Surrogate-model predictions

Calculations on In on the Si site next to P in place of one Si atom in zinc-blende SiC with ML-estimated HSE06 yield a charge-conserving binding energy for In_Si(-1) + P_Si(+1) → In_Si–P_Si(0) of 0.53 eV.